Machine-learning estimates, not calculations

compound & theory & remark & result \\
\hline
film of triiron silicide (110) on Pd4Se(100) & ML-predicted r²SCAN+rVV10 & - & work of separation per unit area 4 J m-2 \\
CuAu(101) on Mo-ended SrMoO3(001) (cubic perovskite structure) & ML-predicted r²SCAN+rVV10 & this method has passed no lab check, and failed one on pairs that react & interface separation energy 1.7 J m-2 \\
R-3m BaTiF6(10-10) on Fm-3m KI(110) & ML-predicted r²SCAN+rVV10 & - & work of separation per unit area 0.4 J m-2 \\
film of tantalum(100) on TiW(110) [bcc (110)] & ML-predicted r²SCAN+rVV10 & - & work of separation per unit area 4.2 J m-2 \\